Surrogate-model predictions

| compound | space group | system | theory | result |
|---|---|---|---|---|
| monoclinic HfO2 | - | As on Hf's site next to La on Hf's site | surrogate HSE06 | binding energy (positive if they attract) (Fermi level at the host's own trapped hole's level) 0.58 eV |
| wurtzite GaN | P63mc | complex of an interstitial Mn atom and an interstitial F atom at nearest-neighbour separation | ML-HSE06 | E_B (neutral) 2.67 eV |
| anatase TiO2 | - | 1NN complex of a vacant O site with Si on the Ti sublattice | ML-estimated HSE06 | binding energy of the neutral pair 0.28 eV |
| diamond cubic Si | - | complex of a cobalt atom at an interstitial site and an extra, interstitial nitrogen atom | ML-predicted HSE06 | stabilization energy of the pair in Co_i(+1) + N_i(-1) → Co_i–N_i(0) 1.56 eV |
| 4H-SiC | - | complex of Bi on the C site and substitutional Nb on the Si sublattice | surrogate HSE06 | complex binding energy for total charge +2 0.3 eV |
| alpha-quartz SiO2 | P3221 | complex of substitutional C on the O sublattice and Re in place of one Si atom | surrogate HSE06 | binding energy (positive if they attract) (C_O(+2) + Re_Si(+2) → C_O–Re_Si(+4)) -0.89 eV |
| zircon-type HfSiO4 | - | In on Si's site next to Mg on Si's site | estimated HSE06 | pair binding energy at total charge +1 0.69 eV |
| rhombohedral LaAlO3 | - | N atom at an interstitial site beside Br replacing an O atom | ML-HSE06 | binding energy (positive if they attract) (Br_O(+1) + N_i(0) → Br_O–N_i(+1)) -0.03 eV |
| GaSb-I | - | nearest-neighbor pair of a F interstitial and a V_Sb vacancy | ML-HSE06 | charge-neutral pair binding energy 1.92 eV |
| B1 MgO | - | nearest-neighbor pair of an O atom at an interstitial site and Al at a Mg site | surrogate HSE06 | binding energy (positive if they attract) (Fermi level at the conduction band's bottom) 1.24 eV |
| wurtzite ZnO | P63mc | Si_Zn substitution next to Ta substituting for Zn | ML-predicted HSE06 | Fermi-level-dependent binding energy at mid-gap -2.18 eV |
| C | Fd-3m | Cu_C substitutional defect paired with Mg on the C sublattice at nearest-neighbour distance | ML-predicted HSE06 | pair binding energy (Cu_C(0) + Mg_C(0) → Cu_C–Mg_C(0)) 6.77 eV |
| cubic BN | - | Si on the B site beside substitutional P on the B sublattice | estimated HSE06 | binding energy (positive if they attract) (P_B(0) + Si_B(+1) → P_B–Si_B(+1)) 0.41 eV |
| hexagonal La2O3 | - | Al at a site normally held by La with C on the O sublattice as its nearest neighbour | ML-estimated HSE06 | binding energy of the neutral pair 1 eV |
| alpha-quartz GeO2 | - | nearest-neighbor pair of a carbon atom at an interstitial site and gallium substituting for germanium | ML-estimated HSE06 | defect-pair binding energy for Ga_Ge(-1) + C_i(+1) → Ga_Ge–C_i(0) 1.45 eV |
| zinc-blende GaAs | - | interstitial H adjacent to the Cu interstitial | ML-predicted HSE06 | charge-conserving binding energy for Cu_i(+1) + H_i(-1) → Cu_i–H_i(0) 0.97 eV |